- GaAs/Ga₀.₇₅Al₀.₂₅Sb heterostructure, pseudomorphic on In₀.₉₃₇₅Ga₀.₀₆₂₅P(110): ML-HSE06 + spin-orbit coupling (remark: this method failed a lab check) conduction band step from GaAs to Al₀.₂₅Ga₀.₇₅Sb 0.60 eV
- Sn₀.₁₂₅Ge₀.₈₇₅/Sn₀.₀₃₁₂₅Si₀.₉₆₈₇₅ heterostructure, pseudomorphic on Zn₀.₆₂₅Cd₀.₃₇₅Se(001): ML-HSE06 + spin-orbit coupling (remark: this method failed a lab check) conduction band step from Ge₀.₈₇₅Sn₀.₁₂₅ to Si₀.₉₆₈₇₅Sn₀.₀₃₁₂₅ -0.38 eV
- Mg₀.₈₇₅Cd₀.₁₂₅S/Ga₀.₅₆₂₅In₀.₄₃₇₅P heterostructure, pseudomorphic on Ge(110): ML-HSE06 + spin-orbit coupling (remark: this method failed a lab check) conduction band step from Cd₀.₁₂₅Mg₀.₈₇₅S to In₀.₄₃₇₅Ga₀.₅₆₂₅P -0.23 eV
- InAs/In₀.₁₂₅Al₀.₀₆₂₅Ga₀.₈₁₂₅As heterostructure, pseudomorphic on InP(001): ML-HSE06 + spin-orbit coupling (remark: this method failed a lab check) conduction band step from InAs to In₀.₁₂₅Al₀.₀₆₂₅Ga₀.₈₁₂₅As 0.35 eV
- In₀.₁₂₅Al₀.₈₁₂₅Ga₀.₀₆₂₅N/In₀.₃₁₂₅Al₀.₄₃₇₅Ga₀.₂₅N heterostructure, pseudomorphic on GaN(101̄0): ML-HSE06 + spin-orbit coupling (remark: this method failed a lab check) conduction band step from In₀.₁₂₅Al₀.₈₁₂₅Ga₀.₀₆₂₅N to In₀.₃₁₂₅Al₀.₄₃₇₅Ga₀.₂₅N -0.83 eV
- InP₀.₂₅As₀.₇₅/InP₀.₆₈₇₅As₀.₃₁₂₅ heterostructure, pseudomorphic on GaSb(001): ML-HSE06 + spin-orbit coupling (remark: this method failed a lab check) conduction band step from InAs₀.₇₅P₀.₂₅ to InAs₀.₃₁₂₅P₀.₆₈₇₅ 0.20 eV
- Ge₀.₉₃₇₅Si₀.₀₆₂₅/Al₀.₈₇₅In₀.₁₂₅P heterostructure, pseudomorphic on GaAs(001): ML-HSE06 + spin-orbit coupling (remark: this method failed a lab check) conduction band step from Si₀.₀₆₂₅Ge₀.₉₃₇₅ to In₀.₁₂₅Al₀.₈₇₅P -0.29 eV
- Sn₀.₁₂₅Si₀.₈₇₅/Al₀.₀₆₂₅Ga₀.₉₃₇₅P₀.₆₈₇₅Sb₀.₃₁₂₅ heterostructure, pseudomorphic on Si₀.₇₅Ge₀.₂₅(001): ML-HSE06 + spin-orbit coupling (remark: this method failed a lab check) conduction band step from Si₀.₈₇₅Sn₀.₁₂₅ to Al₀.₀₆₂₅Ga₀.₉₃₇₅P₀.₆₈₇₅Sb₀.₃₁₂₅ 0.46 eV
- In₀.₈₁₂₅Al₀.₁₈₇₅As₀.₇₅Sb₀.₂₅/Al₀.₀₆₂₅Ga₀.₉₃₇₅As₀.₀₆₂₅Sb₀.₉₃₇₅ heterostructure, pseudomorphic on AlSb(001): ML-HSE06 + spin-orbit coupling (remark: this method failed a lab check) conduction band step from In₀.₈₁₂₅Al₀.₁₈₇₅As₀.₇₅Sb₀.₂₅ to Al₀.₀₆₂₅Ga₀.₉₃₇₅As₀.₀₆₂₅Sb₀.₉₃₇₅ 0.50 eV
- Ga₀.₉₃₇₅Al₀.₀₆₂₅N/Zn₀.₉₃₇₅Mg₀.₀₆₂₅O heterostructure, pseudomorphic on ZnO(101̄0): ML-HSE06 + spin-orbit coupling (remark: this method failed a lab check) conduction band step from Al₀.₀₆₂₅Ga₀.₉₃₇₅N to Mg₀.₀₆₂₅Zn₀.₉₃₇₅O -0.28 eV
- Ga₀.₈₇₅Al₀.₁₂₅Sb/AlSb heterostructure, pseudomorphic on GaSb(001): ML-HSE06 + spin-orbit coupling (remark: this method failed a lab check) conduction band step from Al₀.₁₂₅Ga₀.₈₇₅Sb to AlSb 0.35 eV
- Cd₀.₁₂₅Zn₀.₈₇₅Se/Cd₀.₅Zn₀.₅Se heterostructure, pseudomorphic on InP(001): ML-HSE06 + spin-orbit coupling (remark: this method failed a lab check) conduction band step from Zn₀.₈₇₅Cd₀.₁₂₅Se to Zn₀.₅Cd₀.₅Se -0.29 eV
- In₀.₁₈₇₅Al₀.₁₂₅Ga₀.₆₈₇₅As/Ga₀.₁₂₅Al₀.₈₇₅As heterostructure, pseudomorphic on GaP₀.₉₃₇₅Sb₀.₀₆₂₅(001): ML-HSE06 + spin-orbit coupling (remark: this method failed a lab check) conduction band step from In₀.₁₈₇₅Al₀.₁₂₅Ga₀.₆₈₇₅As to Al₀.₈₇₅Ga₀.₁₂₅As -0.16 eV
- MgS0.1875Se0.8125/Al0.125Ga0.875P0.8125Sb0.1875 on Al0.0625Ga0.9375As(001): ML-HSE06 + spin-orbit coupling (remark: this method failed a lab check) conduction band step from MgS₀.₁₈₇₅Se₀.₈₁₂₅ to Al₀.₁₂₅Ga₀.₈₇₅P₀.₈₁₂₅Sb₀.₁₈₇₅ -0.20 eV
- AlAs0.1875Sb0.8125/In0.1875Ga0.8125As0.25Sb0.75 on InP(001): ML-HSE06 + spin-orbit coupling (remark: this method failed a lab check) conduction band step from AlAs₀.₁₈₇₅Sb₀.₈₁₂₅ to In₀.₁₈₇₅Ga₀.₈₁₂₅As₀.₂₅Sb₀.₇₅ -0.31 eV
- Hg0.6875Cd0.3125Te/Cd0.3125Mg0.6875Te on CdTe(001): ML-HSE06 + spin-orbit coupling (remark: this method failed a lab check) conduction band step from Hg₀.₆₈₇₅Cd₀.₃₁₂₅Te to Cd₀.₃₁₂₅Mg₀.₆₈₇₅Te 1.45 eV